All values below are estimates from a machine-learned model of what the named method would give, not calculations or measurements. Some random noise has been added.

Next is S substituting for Si placed at the NiSi-on-SiGe(110) interface (remark: an idealized interface), where estimated r2SCAN puts the interfacial segregation energy at -2.2 eV.
Entry for the defect in silicon made by adding an extra Cr atom between lattice sites to a complex of one vacancy and four S on adjoining lattice sites (remark: all defects neutral): estimated HSE06 stepwise interstitial binding energy = -0.1 eV.
Our estimated r2SCAN estimate of the solute segregation energy (energy with the dopant at its preferred interface site less that with it in the semiconductor) for an interstitial Au atom at the plane of contact between LaGe and Ge(110) (remark: an idealized interface) is -2.78 eV.
For the defect in germanium made by adding the Fe_i defect to a monovacancy with four S substituted in its first shell, the incremental binding energy (separate cluster and interstitial minus the combined complex, all neutral) expected from estimated HSE06 is 2.0 eV.
Applied to CoAl(110) on LiAlO2(100) (γ-LiAlO2 structure) with 4.2e14 C atoms per square centimetre where the two meet (remark: not checked against measurements), estimated r2SCAN gives the relaxed work of separation (impurity left on the energetically preferred surface) as about 0.30 J/m2.
This section concerns the AgMg(110)/IrO2(100) (rutile structure) junction incorporating Cr at an areal density of 3.5 nm^-2 (remark: not checked against measurements), whose work of separation (relaxed, with the impurity staying on whichever surface gives the lower energy) in estimated r2SCAN is 3.1 J/m².
The estimated r2SCAN result for the dopant segregation energy (positive if the dopant prefers the semiconductor interior to every interface site) of the amorphous AlO1.29N0.14/Si(001) interface with an interstitial Ni atom (remark: an idealized interface; a learned potential made the glass) is -0.33 eV.
Result for a vacancy on the O sublattice adjacent to Y on the Al sublattice in θ-Al2O3 (remark: all defects neutral), estimated HSE06 level, pair binding energy: 0.7 eV.
Estimated r2SCAN predicts the segregation energy (dopant energy at the best interface site minus that inside the semiconductor) for substitutional Ge on the Si site at the interface that Si(001) forms with V2B3 (remark: an idealized interface) to be about 0.4 eV.
Going by estimated HSE06, the pair dissociation energy (energy needed to split the neutral pair into isolated neutral defects) for one Cu atom in an interstitial position and one Al atom in place of a host Zn atom on neighbouring sites in zinc-blende ZnTe should be 0.3 eV.
The binding energy of the added interstitial obtained with estimated HSE06 for one Pt atom in an interstitial position added to the vacancy-centred TeV cluster in Si (remark: all defects neutral) is 3.8 eV.
The segregation energy (dopant energy at the best interface site minus that inside the semiconductor) obtained with estimated r2SCAN for a single Mg atom replacing Si sitting between the ScGa2 film and the Si(001) surface (remark: an idealized interface) is -2.45 eV.
Note that the estimated HSE06 pair binding energy (energy of the isolated neutral defects minus that of the neutral pair) for N at an interstitial site as a nearest neighbour of an interstitial Zn atom in Si is 1.8 eV.
With exchange and correlation described by estimated HSE06, the pair dissociation energy (energy needed to split the neutral pair into isolated neutral defects) for the nearest-neighbour pair of one Re atom in place of a host Si atom and one P atom in place of a host Ge atom in SiGe, ordered as zinc blende (the real alloy is random) is about 1.8 eV.
